antifluorite Na$_{2}$O(111)/B2 TiRe(110)
functional: ML-r²SCAN+rVV10
remark: this method failed a lab check
work per unit area to separate the interface into two free surfaces: 0.63 J m⁻²

Ca$_{11}$ScCd$_{10}$As$_{9}$S$_{9}$ in Cm, (113) slab
functional: ML-r²SCAN+rVV10
surface energy σ: 0.76 J m⁻²

TiO2-terminated BaTiO$_{3}$(001) (cubic perovskite type) covered by CuAu(101)
functional: ML-r²SCAN+rVV10 with HSE06 band edges
n-type SBH: 0.13 eV

La on α-Ga2O3(0001)
functional: ML-DFT-r2SCAN
interfacial energy: -6.42 J m⁻²

Rb$_{2}$Au$_{3}$Pb in Pmma
functional: ML-DFT-r2SCAN
ΔE$_{f}$: -0.34 eV per atom

SrLaAlFeO8 in R3
functional: ML-DFT-r2SCAN
bulk elastic modulus: 119 GPa

tetragonal BaS$_{3}$(001) on a monoclinic TaON(100) substrate
functional: ML-r²SCAN+rVV10 with HSE06 band edges
barrier height for holes going from BaS$_{3}$ to TaON: 1.01 eV

Ca$_{3}$Zn$_{3}$BTe$_{3}$S$_{4}$ in R3m
functional: ML-DFT-r2SCAN
ΔE$_{f}$: -1.25 eV per atom

ScIr contact on AlN(000$\bar{1}$)
functional: ML-r²SCAN with HSE06 band edges
remark: this method failed a lab check
n-type SBH: 2.64 eV

Pb3CSe2 in C2/m
functional: ML-DFT-r2SCAN
estimated electronic band gap: 0.00 eV

ZnCdSe (43.75% Zn)/Hg$_{0.1875}$Cd$_{0.6875}$Mg$_{0.125}$S$_{0.875}$Se$_{0.125}$ heterojunction grown on InP(001)
functional: ML-HSE06 + spin-orbit coupling
remark: this method failed a lab check
barrier height for holes going from Zn$_{0.4375}$Cd$_{0.5625}$Se to Hg$_{0.1875}$Cd$_{0.6875}$Mg$_{0.125}$S$_{0.875}$Se$_{0.125}$: 0.41 eV

amorphous Ag29Se71
functional: ML-r²SCAN with HSE06's shift
remark: a learned potential made the glass; this method failed a lab check
estimated Tauc band gap: 0.73 eV

Sr$_{3}$Au$_{2}$ in R$\bar{3}$, diffusion of interstitial strontium, path: the easiest
functional: ML-r²SCAN on a learned potential's paths
barrier height for migration: 0.26 eV

Na$_{2}$S (sodium sulfide) in Fm$\bar{3}$m, (111) slab, from the bulk band edges
functional: ML-r²SCAN+rVV10
VBM depth below vacuum: 4.17 eV

tetragonal ZrS(001)/orthorhombic RuAs$_{2}$(010)
functional: ML-r²SCAN+rVV10
remark: this method failed a lab check
work per unit area to separate the interface into two free surfaces: 0.92 J m⁻²

BiV8O7 in Pmma, O migration by the interstitial mechanism, path: the easiest
functional: ML-r²SCAN on a learned potential's paths
barrier height for migration: 1.18 eV

PdTe$_{2}$ contact to 1L ZrSe$_{3}$
functional: ML-r²SCAN+rVV10 with HSE06 band edges
remark: this method failed a lab check
n-type SBH: 0.41 eV

ScPS$_{4}$ bilayer
functional: ML-r²SCAN+rVV10
remark: this method failed a lab check
energy per unit area required to separate the layers: 0.229 J m⁻²

BeBa2Ga2N4 in Cm, at 300 K
functional: ML-DFT-r2SCAN
lattice thermal conductivity κ$_{l}$ in the absence of isotopic disorder: 4.6 W/m-K

TiPoO4 in Cmc21
functional: ML-DD-r²SCANH with spin-orbit coupling
estimated electronic band gap: 3.96 eV

Cr$_{2}$NiPt$_{9}$ in P4/mmm
functional: ML-DFT-HSE06
estimated electronic band gap: 0.00 eV

SrAs$_{2}$O$_{6}$ in P6$_{3}$/mcm, arsenic vacancy defect (VAs)
functional: ML-DFT-HSE06
remark: further charges may be stable
transition level ε(0/+1) measured from the VBM: 1.93 eV

Ta$_{2}$Se in P4/nmm, (001) slab
functional: ML-DFT-PBEsol
work function φ: 3.80 eV

InAlAs (43.75% In)/AlP heterojunction grown on InP(110)
functional: ML-HSE06 + spin-orbit coupling
remark: this method failed a lab check
barrier height for holes going from In$_{0.4375}$Al$_{0.5625}$As to AlP: 0.37 eV